Surrogate-model predictions

Compound & Functional & Remark & Work of separation [J/m²] \\
\hline
Cr$_5$B$_3$(112)/BaZnOS(001) & ML-estimated r²SCAN+rVV10 & this method failed a lab check: work of separation & 1.6 \\
Zr(10-11)/InP(100) & ML-estimated r²SCAN+rVV10 & this method failed a lab check: work of separation & 3.7 \\
P-6m2 WC(10-11) on Cmcm CaTi2O4(010) & ML-estimated r²SCAN+rVV10 & - & 2.9 \\
LaRh$_2$(110)/Li(110) & ML-estimated r²SCAN+rVV10 & - & 2.1 \\
Ir(111)/In(101) & ML-estimated r²SCAN+rVV10 & - & 3.3 \\
BaNb$_4$O$_6$(100)/ThOSe(001) & ML-estimated r²SCAN+rVV10 & this method failed a lab check: work of separation & 1.2 \\
NbAs(101)/CaSO$_4$(100) & ML-estimated r²SCAN+rVV10 & this method failed a lab check: work of separation & 0.8 \\
BaGeO$_3$(001)/BaSiO$_3$(001) & ML-estimated r²SCAN+rVV10 & - & 1.2 \\
DyH$_2$(111)/TiGe$_2$(010) & ML-estimated r²SCAN+rVV10 & - & 1.7 \\
W(110) coating on MoO$_2$(−101) & ML-estimated r²SCAN+rVV10 & this method has passed no lab check, and failed one on pairs that react & 3.2 \\
V$_6$Si$_5$(110)/AuZn(110) & ML-estimated r²SCAN+rVV10 & - & 2.7 \\
Pnma TiB(101) on Pnnm InS(100) & ML-estimated r²SCAN+rVV10 & this method failed a lab check: work of separation & 3.1 \\
P-6m2 ZrTe(10-11) on P4/mbm Nb3Si2(100) & ML-estimated r²SCAN+rVV10 & - & 2.9 \\
F-43m GaAs(100) on Fd-3m ZnAl2O4(100) & ML-estimated r²SCAN+rVV10 & - & 2.2 \\
Ni(111) on TiSi(001) (FeB structure) & ML-estimated r²SCAN+rVV10 & this method has passed no lab check, and failed one on pairs that react & 3.8 \\
R-3m NaYS2(0001) on Pnma SrIn2O4(100) & ML-estimated r²SCAN+rVV10 & - & 1.3 \\
P42/mmc PtS(101) on I4/mmm Ba2HfS4(001) & ML-estimated r²SCAN+rVV10 & - & 1 \\
Pm-3m TmAu(110) on P4/mmm MnAl(001) & ML-estimated r²SCAN+rVV10 & - & 2.6 \\
Ni$_3$N(0001)/hexagonal C(0001) & ML-estimated r²SCAN+rVV10 & - & 0.5 \\
Pmmn Cu3Sn(021) on P6/mmm SrPd5(10-10) & ML-estimated r²SCAN+rVV10 & - & 3.1 \\
ZnCN$_2$(110)/Nd$_2$O$_3$(0001) & ML-estimated r²SCAN+rVV10 & - & 1 \\
C2/m TaSb2(20-1) on Fm-3m LaS(100) & ML-estimated r²SCAN+rVV10 & - & 1.5 \\
I4/mcm Pt3Ge(112) on P42/n Zr3Si(110) & ML-estimated r²SCAN+rVV10 & - & 5.1 \\
P-3m1 Ta2C(01-11) on P63/mmc Co(10-10) & ML-estimated r²SCAN+rVV10 & - & 4 \\
ThSiO$_4$(110)/SrCaGe(100) & ML-estimated r²SCAN+rVV10 & - & 0.8 \\
FePt(101)/ZrRh$_3$(100) & ML-estimated r²SCAN+rVV10 & - & 4.1 \\
BaSiO$_3$(001)/MgCN$_2$(11-20) & ML-estimated r²SCAN+rVV10 & - & 0.9 \\
I4/mmm MoSi2(001) on Fm-3m KBr(110) & ML-estimated r²SCAN+rVV10 & this method failed a lab check: work of separation & 0.4 \\
NdSe(100)/zinc-blende BN(110) & ML-estimated r²SCAN+rVV10 & this method failed a lab check: work of separation & 1 \\
Ce(001) coating on Mo$_2$B(101) & ML-estimated r²SCAN+rVV10 & this method has passed no lab check, and failed one on pairs that react & 3.7 \\
Ta$_5$B$_6$(010)/Ni$_2$In$_3$(0001) & ML-estimated r²SCAN+rVV10 & - & 2.3 \\
Cu(100)/CaMg$_2$Bi$_2$(0001) & ML-estimated r²SCAN+rVV10 & this method failed a lab check: work of separation & 1.5 \\